A fitted model's guesses for possibly hypothetical materials.

We ran ML-r2SCAN with hybrid band edges on the Ti0.7Sc0.3O1.13N0.48/4H-SiC interface (remark: a learned potential made the glass; this method failed a lab check) and found that its conduction-band offset ΔE_c (Ti0.7Sc0.3O1.13N0.48 minus 4H-SiC) is -0.80 eV.
We ran ML-r2SCAN with hybrid band edges on the Ta0.9Hf0.1O2.45/InAs interface (remark: a learned potential made the glass; this method failed a lab check) and found that its conduction-band offset ΔE_c (Ta0.9Hf0.1O2.45 minus InAs) is 2.64 eV.
We ran ML-r2SCAN with hybrid band edges on the Al0.6Tb0.4S1.5/GaN interface (remark: a learned potential made the glass; this method failed a lab check; 4f levels left out) and found that its conduction-band offset ΔE_c (Al0.6Tb0.4S1.5 minus GaN) is 1.54 eV.
We ran ML-r2SCAN with hybrid band edges on the Ti0.9Ta0.1O1.76N0.2/GaN interface (remark: a learned potential made the glass; this method failed a lab check) and found that its conduction-band offset ΔE_c (Ti0.9Ta0.1O1.76N0.2 minus GaN) is 0.45 eV.